Machine-learning estimates, not calculations

Task: estimate the ML-predicted HSE06 result for the nearest-neighbour configuration of an extra Li atom between lattice sites and C at a site normally held by O in HfZrO4 [Pc] (an ordered alloy).
Answer: binding energy (positive if they attract) (between neutral defects) 2.67 eV

Task: estimate the ML-HSE06 result for one Na atom in an interstitial position next to Mg on the Al sublattice in θ-Al2O3.
Answer: binding energy with pair and constituents neutral 6.73 eV

Q: What does ML-estimated HSE06 give for F substituting for O next to P substituting for Be in wurtzite BeO?
A: The binding energy (positive if they attract) (F_O(-1) + P_Be(-3) → F_O–P_Be(-4)) is 2.38 eV.

Task: estimate the ML-predicted HSE06 result for a complex of vanadium at a substitutional site and an O interstitial defect in diamond (C).
Answer: pairing energy for neutral defects (energy released on pairing) 1.91 eV

Task: estimate the ML-estimated HSE06 result for O occupying one As site as a nearest neighbour of a single Sr atom replacing Ga in zinc-blende GaAs.
Answer: binding energy at E_F = mid-gap 1.73 eV

Q: What does estimated HSE06 give for interstitial N in the first coordination shell of P on the O sublattice in fluorite CeO2?
A: The binding energy when E_F lies at mid-gap is 1.67 eV.

Q: What does ML-predicted HSE06 give for a complex of vanadium at an interstitial site and a native N interstitial in wurtzite gallium nitride [P6₃mc, #186]?
A: The association energy ((Nᵢ–vanadiumᵢ)[+] from Nᵢ[0] + vanadiumᵢ[+], energy released on pairing) is 2.24 eV.

Q: What does ML-predicted HSE06 give for a Zn_Al substitution beside Nb on the Al site in wurtzite AlN [P63mc]?
A: The binding energy of the pair in charge state 0 is 0.71 eV.

Task: estimate the ML-estimated HSE06 result for a single C atom replacing O directly beside the Si vacancy in α-quartz SiO2.
Answer: fixed-charge binding energy (q = +2) 10.2 eV

Q: What does surrogate HSE06 give for one Nb atom in place of a host Ga atom and the O interstitial on neighbouring sites in β-Ga2O3?
A: The reaction energy gain for Nb_Ga(+2) + O_i(0) → Nb_Ga–O_i(+2) is 0.36 eV.

Q: What does estimated HSE06 give for Mn at a Hf site paired with Y replacing a Hf atom in hafnon, HfSiO4?
A: The binding energy (positive if they attract) (Mn_Hf(-2) + Y_Hf(-1) → Mn_Hf–Y_Hf(-3)) is -0.61 eV.

Task: estimate the ML-estimated HSE06 result for a complex of a phosphorus atom occupying an oxygen site and a Ti_Zr substitution in monoclinic ZrO2 [P21/c].
Answer: binding energy (positive if they attract) (P_O(-1) + Ti_Zr(-1) → P_O–Ti_Zr(-2)) 0.15 eV

Q: What does ML-estimated HSE06 give for Ga substituting for Mo with one F atom in place of a host S atom as its nearest neighbour in 2H-MoS2 [P63/mmc]?
A: The complex binding energy, F_S(0) + Ga_Mo(-2) → F_S–Ga_Mo(-2) is 1.6 eV.

Task: estimate the ML-HSE06 result for a missing C atom paired with a vanadium interstitial defect in 4H-SiC [P6_3mc].
Answer: binding energy (positive if they attract) (v_C(+2) + vanadium_i(+1) → v_C–vanadium_i(+3)) 1.32 eV

Q: What does estimated HSE06 give for C at an interstitial site and one Cu atom in an interstitial position on neighbouring sites in monoclinic HfO2 [P21/c]?
A: The energy lowering upon pairing, C_i(-2) + Cu_i(-1) → C_i–Cu_i(-3) is 0.93 eV.

Q: What does ML-predicted HSE06 give for In substituting for Ga paired with a missing Zn atom in InGaZnO4 [P2/m] (an ordered alloy)?
A: The Fermi-level-dependent binding energy at mid-gap is 0.11 eV.

Task: estimate the surrogate DFT-HSE06 result for a substitutional palladium impurity neighboring interstitial vanadium in diamond cubic Si.
Answer: pairing energy (positive if bound) for Pd_Si⁻¹ + vanadiumᵢ⁰ -> (Pd_Si-vanadiumᵢ)⁻¹ 1.51 eV

Q: What does ML-predicted HSE06 give for F substituting for O and substitutional C on the Ge site side by side in α-quartz GeO2 [P3121]?
A: The binding energy associated with C_Ge(0) + F_O(0) → C_Ge–F_O(0) is 1.62 eV.

Q: What does ML-estimated hybrid DFT (HSE06) give for a pair made of Si-site As and vanadium in an interstitial position in zinc-blende SiGe [#216] (atomically ordered alloy)?
A: The Eb for (As_{Si}-vanadium_{i})²⁺ from As_{Si}⁺ + vanadium_{i}⁺ (energy cost of separating the pair) is -0.18 eV.

Q: What does ML-estimated HSE06 give for the Ge_Si-Zr_Si complex in β-Si3N4?
A: The binding energy for Ge_Si(-2) + Zr_Si(0) → Ge_Si–Zr_Si(-2) is 0.65 eV.

Q: What does estimated HSE06 give for the In monovacancy and P at a site normally held by Ga side by side in In0.5Ga0.5As, with In and Ga in alternate (001) planes (the real alloy is mostly random)?
A: The binding energy (positive if they attract) (Fermi level at the conduction band's bottom) is 1.24 eV.

Q: What does estimated HSE06 give for the Mo_Ti-Li_i complex in anatase TiO2?
A: The defect-pair binding energy for Mo_Ti(+2) + Li_i(+1) → Mo_Ti–Li_i(+3) is -0.13 eV.

Q: What does ML-HSE06 give for Fe at a site normally held by Al paired with As on the Al sublattice at nearest-neighbour distance in rhombohedral LaAlO3?
A: The stabilization energy of the pair in As_Al(+2) + Fe_Al(0) → As_Al–Fe_Al(+2) is 0.07 eV.

Task: estimate the estimated HSE06 result for Ca on Zn's site next to interstitial Mn in wurtzite ZnO.
Answer: complex binding energy, Ca_Zn(0) + Mn_i(+3) → Ca_Zn–Mn_i(+3) 0.15 eV

Task: estimate the surrogate HSE06 result for Te substituting for As adjacent to an interstitial vanadium atom in zinc-blende aluminum arsenide [F-43m, #216].
Answer: binding energy of the complex (Te_As (q = +1) + vanadium_i (q = 0) + e⁻ → (Te_As-vanadium_i) (q = 0), > 0 is attractive) 0.35 eV

Task: estimate the ML-estimated HSE06 result for the Na_Zn-S_Se complex in zinc-blende ZnSe.
Answer: Fermi-level-dependent binding energy at the valence band's top 0.23 eV

Q: What does ML-estimated HSE06 give for an extra Mn atom between lattice sites immediately neighbouring interstitial Be in cubic BAs?
A: The Fermi-level-dependent binding energy at mid-gap is 0.67 eV.

Q: What does ML-estimated HSE06 give for aluminum replacing a tungsten atom next to hafnium replacing a tungsten atom in 2H-WSe2?
A: The pair binding energy at total charge -4 is -1.39 eV.

Task: estimate the estimated HSE06 result for the Be_B-Na_i complex in hexagonal BN.
Answer: binding energy with the Fermi level at mid-gap 1.6 eV

Task: estimate the surrogate HSE06 result for the Zr vacancy beside a Ti atom occupying a Si site in ZrSiO4 [I41/amd].
Answer: fixed-charge binding energy for Ti_Si(0) + v_Zr(-2) → Ti_Si–v_Zr(-2) 0.66 eV

Q: What does surrogate HSE06 give for the nearest-neighbour pair of substitutional W on the Ga site and the Cl interstitial in zinc-blende GaP [F-43m]?
A: The binding energy for all-neutral constituents is 1.37 eV.

Q: What does ML-HSE06 give for Lu on In's site next to Zr on In's site in bixbyite In2O3?
A: The binding energy with the Fermi level at mid-gap is 0.06 eV.